## LaScO3/Ag0.5K0.5NbO3 heterojunction on a (001) La0.5Y0.5Al0.25Sc0.75O3 substrate
an ML model of a dielectric-dependent hybrid + SOC results
remark: this method failed a lab check
electron barrier from the first layer into the second: -3.18 eV

## Zn2SnO4(001) [spinel (100)] grown on YInO3(10-10)
ML-r2SCAN+rVV10 results
remark: this method failed a lab check
work of separation: 1.94 J/m²

## Cu, dilute Ba impurity
ML-r2SCAN meta-GGA results
heat of solution from its element: 4.31 eV

## In3Te4 (R-3m)
ML-r2SCAN+rVV10 results
shear modulus: 15.8 GPa

## ZrTe8Mo2Pt10 (P6/mmm), (21-30) slab
ML-r2SCAN meta-GGA results
work function: 4.65 eV

## La2(Mn4O4)(SO4)2·4H2O (P21/c)
ML-r2SCAN+rVV10 results
hole mass: 16.8 m_e

## IrGe/GaP(001)
ML-r2SCAN with HSE06 band edges results
remark: this method failed a lab check
electron barrier: 1.33 eV

## Zr9Hf6O4 (P3m1), (01-11) slab
ML-r2SCAN meta-GGA results
work function: 3.50 eV

## Pmmn Cu3Al(001) on F-43m ZnSe(100)
ML-r2SCAN+rVV10 with HSE06 band edges results
remark: this method failed a lab check
electron barrier: 1.27 eV

## GaEu3NaAs2Te2 (P21/c)
ML-HSE06 hybrid DFT results
predicted band gap: 0.99 eV

## melt-quenched amorphous Si0.65Al0.2Sr0.15OxNy (N/(N+O) = 0.42)
ML-r2SCAN meta-GGA results
remark: a learned potential made the glass
static dielectric constant: 8.2

## CaAlNiSn2Ir3 (C2/m)
ML-r2SCAN meta-GGA results
bulk modulus: 134 GPa

## monolayer Sb2Te3 on IrO2(110)
ML-r2SCAN+rVV10 with HSE06 band edges results
remark: this method failed a lab check
electron barrier: 0.07 eV

## Ga5Co6Ge (Cmmm), (201) slab
an ML model of the study of adsorption in HSE06+D4 (starting from r2SCAN's structures) results
adsorption energy of CO by HSE06+D4: -2.21 eV

## H3Co (Immm), (121) surface
ML-r2SCAN meta-GGA results
work function: 5.01 eV

## Fm-3m ScAs(100) on Pnnm FeAs2(010)
ML-r2SCAN+rVV10 results
remark: this method failed a lab check
work of separation: 0.97 J/m²